Within ML-DFT-HSE06, Na2Li6SbAs3F24 (space group Cm) is found to have an electronic permittivity of 2.03.